Output of a DFT surrogate for materials that may not exist (not simulated directly):

Calculations on Mg2Ti3Pt23 [P4mm] with ML-r²SCAN yield a volume-normalised absorption cross-section of a small spherical particle in water over 700–1350 nm of 3.0 μm²/μm³.
With ML-HSE, we obtain for silver gallium oxide [P6<sub>3</sub>/mmc, no. 194] a normal-incidence reflectivity from ε<sub>∞</sub> of 0.14.
Calculations on I-42d CuBSe<sub>2</sub>(110)/Imma SiB<sub>3</sub>(110) with ML-r²SCAN+rVV10 yield an interface dipole barrier of 0.4 eV.
Calculations on TiPtAl [Pnma, no. 62] with ML-r²SCAN yield a lowest bulk plasmon energy of 17 eV.
Calculations on Pd3PtGe2 [Ibam] with ML-r²SCAN yield a shear-wave speed c<sub>s</sub> of 1.8 km/s.
With ML-r²SCAN+rVV10, we obtain for Al2SbAs [P-4m2] (at 300 K) a C<sub>V</sub> of 1.4 MJ/(m³ K).
With ML-r²SCAN, we obtain for BaSr<sub>5</sub>Ca<sub>6</sub> [C2/m, no. 12] an imaginary part of the dielectric constant due to interband transitions at 1.25 eV of 14.
Calculations on CsLiPu<sub>2</sub>S<sub>4</sub> [Cmcm, no. 63] with ML-r²SCAN+rVV10 shifted to the HSE06 gap yield a birefringence in the long-wavelength limit of 0.19.
Calculations on cesium triiodide [Pnma, no. 62] with ML-r²SCAN+rVV10 and r²SCAN yield a maximum polar-mode LO frequency ω<sub>LO</sub> of 164 cm^-1.
With ML-r²SCAN, we obtain for ordered Zr<sub>0.5</sub>Ti<sub>0.5</sub>Pd<sub>8</sub> [I4<sub>1</sub>/amd, no. 141] a volume-normalised absorption cross-section of a small spherical particle in water over 700–1350 nm of 3.6 μm²/μm³.
Calculations on the (001) surface of NiSrTa4O12 [P4/mmm] (from the bulk band edges) with ML-r²SCAN yield a CBM depth below vacuum of 3.2 eV.
With ML-r²SCAN, we obtain for YIrTlZn [P2<sub>1</sub>/m, no. 11] a mean atomic volume of 20 Å³/atom.